# Output of a DFT surrogate for real and hypothetical materials (not calculations)

1. VTe2–monolayer BiOCl interface: ML-r²SCAN+rVV10 work per unit area to rigidly separate the interface 0.22 J/m²
2. Zr(10-10)–monolayer Sb2Te3 interface: ML-r²SCAN+rVV10 work per unit area to rigidly separate the interface 4.74 J/m²
3. Ag(111)–monolayer SnSe interface: ML-r²SCAN+rVV10 work per unit area to rigidly separate the interface 0.88 J/m²
4. Ti(11-20)–monolayer ZrNCl interface: ML-r²SCAN+rVV10 work per unit area to rigidly separate the interface 1.60 J/m²